Compound; Space group; System; Functional; E_f [eV]
ScIn2O2; R-3m; neutral O vacancy, O-rich; ML-r²SCAN; 5.28
IrSiS; P21/c; neutral Ir vacancy, Ir-rich; ML-r2SCANh; 4.68
CaYTeSe; F-43m, No. 216; neutral vacant Te site, at the Te-rich extreme; ML-r²SCAN; 3.83
Ti2Ta2N; P63/mmc, No. 194; neutral vacant Ta site, at the Ta-rich extreme; ML-PBEsol; 3.21